Estimates for ideal, clean interfaces

estimated r²SCAN+rVV10 run on hexagonal La(0001) on YScO3(100) (remark: this method failed a lab check: work of separation) finished: work of separation per unit area = 1.62 J/m^2
estimated r²SCAN+rVV10 run on KHoS2(10-14) on Sr2Nb2O7(010) finished: work of separation per unit area = 0.81 J/m^2
estimated r²SCAN+rVV10 run on SrF2(110) on Sc2Te3(001) finished: work of separation per unit area = 0.68 J/m^2
estimated r²SCAN+rVV10 run on TaN(10-10) [P-6m2] on AlF3(0001) (remark: this method failed a lab check: work of separation) finished: work of separation per unit area = 0.76 J/m^2
estimated r²SCAN+rVV10 run on Nb2AlC(0001) on NbIr(110) finished: work of separation per unit area = 5.38 J/m^2
estimated r²SCAN+rVV10 run on TaMoN(001) on Si3Ge(112) [diamond structure (110)] (remark: this method failed a lab check: work of separation) finished: work of separation per unit area = 1.9 J/m^2
estimated r²SCAN+rVV10 run on Cu3Au(100) on Ho2O2Se(01-11) (remark: this method failed a lab check: work of separation) finished: work of separation per unit area = 1.48 J/m^2
estimated r²SCAN+rVV10 run on LiPd(10-10) on Cu(111) finished: work of separation per unit area = 3.14 J/m^2